## ZrTiMnO6 (P42nm), (110) surface
ML-DFT (r2SCAN) results
surface energy: 1.0 J/m^2

## amorphous Si0.47Mg0.33Ti0.2O1.67
ML-DFT (r2SCAN) results
remark: a learned potential made the glass
predicted energy gap including band tails: 3.2 eV

## Y2LuO5 (yttrium lutetium oxide) (C2/m)
ML-r²SCAN+rVV10 results
formation energy: -3.7 eV/atom

## Mg2SnO4 (magnesium tin oxide) (Immm)
ML-DFT (r2SCAN) results
mean linear CTE at 300 K: 7 ×10⁻⁶ K⁻¹

## V2AlC deposited on 3C-SiC(001)
ML-r²SCAN with HSE06 band edges results
remark: this method failed a lab check
electron Schottky barrier: 0.3 eV

## Y-Zn-Ga compound Y3ZnGa (Cmcm)
ML-DFT (r2SCAN) results
G-modulus: 37 GPa

## Li11CuNi6O24 (lithium copper nickel oxide) (P1)
ML-DD-r²SCANH with spin-orbit coupling results
predicted Eg: 2.3 eV

## In0.625Ga0.375As0.5625P0.4375–Cd0.0625Mg0.9375S heterointerface, pseudomorphic on GaAs(001)
ML-HSE06+SOC results
remark: this method failed a lab check
Ec(Cd0.0625Mg0.9375S) - Ec(In0.625Ga0.375As0.5625P0.4375): 0.8 eV